a-Se41Te34Ge25 was studied in an ML model of a learned potential, where its specific mass equals 4.60 g/cm³.
Within an ML model of a learned potential, amorphous Ge22Si11Se67 is found to have a specific mass of 3.61 g/cm³.
a-S58Sb37As5 was studied in an ML model of a learned potential, where its specific mass equals 4.06 g/cm³.
amorphous Mg48Sb44Al8 oxide was studied in an ML model of a learned potential, where its specific mass equals 4.05 g/cm³.